ML-r²SCAN gives TaGe2 on ZnS(110) an interface energy of 1.16 J/m^2.
ML-r²SCAN+rVV10, from the Fermi surface predicts that Nb$_{2}$NiTe$_{6}$ (C2/m, No. 12) has a ⟨ω$_{p}$⟩ of 2.01 eV.